Machine-learning estimates, not calculations

{"formula": "4H-SiC", "sg": "P63mc", "case": "Cl on C's site next to Co on Si's site", "xc": "estimated HSE06", "binding energy (positive if they attract) (Cl_C(+2) + Co_Si(-2) → Cl_C–Co_Si(0)) [eV]": 3.27}
{"formula": "o-HfO2", "sg": "Pca21", "case": "F–Se complex (F_O–Se_O)", "xc": "ML-predicted HSE06", "binding energy (positive if they attract) (Fermi level at mid-gap) [eV]": 0.25}
{"formula": "m-ZrO2", "case": "Re–vacancy complex (Re_Zr–V_Zr)", "xc": "ML-predicted HSE06", "binding energy (positive if they attract) (between neutral defects) [eV]": 4.67}